Surrogate-model predictions

| Compound | Case | Functional | Remark | Transition level above valence band (+2/+1) [eV] |
|---|---|---|---|---|
| monoclinic HfO₂ | interstitial O paired with the Li interstitial | estimated HSE | shallow levels aren't counted | 0.6 |